We used a machine-learned model to estimate what the named method would give for every value below; these are not calculations or measurements. Some random noise has been added.

Evaluating the binding energy (neutral pair relative to its separate neutral parts, positive if bound) for an interstitial Co atom directly beside Mn on the Ge sublattice in Ge with ML-predicted HSE06 gives about 1.4 eV.
When the GaSe2V complex in Si is treated with ML-predicted HSE06, the total association energy (energy released when the vacancy and all dopants come together, all species neutral) is 6.83 eV.
Going by ML-predicted r2SCAN, the bulk-to-interface segregation energy for an extra F atom between lattice sites at the Si(110) face beneath a layer of Au2Ga (relaxed from COD 1510410) (remark: an idealized interface) should be about -1.40 eV.
If you need the pair binding strength (energy by which the neutral pair lies below its separate neutral constituents) for a pair of adjacent defects in SiGe comprising the Cr_i defect and a single Fe atom replacing Ge, ML-predicted HSE06 gives about 2.2 eV.
The predicted pair binding energy (energy of the isolated neutral defects minus that of the neutral pair) for an empty Ga lattice site next to a single Ag atom replacing Ga in zinc-blende GaP, using ML-predicted HSE06, is 0.48 eV.
[ML-predicted r2SCAN] The best-site segregation energy for the As-on-Si substitution at the buried interface of VPt2-covered Si(110) (remark: an idealized interface) is -0.70 eV.
We consider Ge (Fd-3m) containing a single F interstitial attached to a vacant site bordered by one As in substitutional positions, for which the ML-predicted HSE06 interstitial trapping energy (energy before capture minus energy after, neutral charge states throughout) is 1.8 eV.
Next is interstitial H as a nearest neighbour of Ti at an interstitial site in La2O3 (P-3m1), where ML-predicted HSE06 puts the neutral binding energy (referenced to the two isolated neutral defects, positive if pairing is favoured) at 1.79 eV.
What does ML-predicted r2SCAN+rVV10 give for the relaxed separation work of Sn(100) in contact with LiF(001) (rock salt structure) across an interface containing 11.3 Cl atoms per square nanometre (remark: this method failed a lab check: a work of adhesion's change between two substrates)? 0.2 J/m².
Note that the ML-predicted r2SCAN segregation energy (energy change on moving the dopant from inside the semiconductor to its most stable interface site) for the Sb_Si substitutional defect at the Si(001) face beneath a layer of YGa6 (remark: an idealized interface) is -1.1 eV.
Estimated segregation energy (best interface site versus semiconductor bulk, negative values favour pile-up) for an extra Zr atom between lattice sites at the Ge(110) face beneath a layer of HfGe (remark: an idealized interface) (ML-predicted r2SCAN): -2.6 eV.
Based on ML-predicted HSE06, the pairwise binding energy for a defect pair in CdTe with the Cu_Cd substitutional defect next to one Cr atom in place of a host Cd atom (remark: all defects neutral) is estimated at 1.84 eV.
The ML-predicted HSE06 result for the binding energy of the 1NN complex of the Cl adatom with the Fe adatom in monolayer MoS2 (remark: all defects neutral) is about 4.13 eV.
Property: defect binding energy (pair and separate parts all uncharged, positive means bound); system: interstitial Pd in the first coordination shell of one Pt atom in an interstitial position in InP (F-43m); ML-predicted HSE06 value: 1.4 eV.
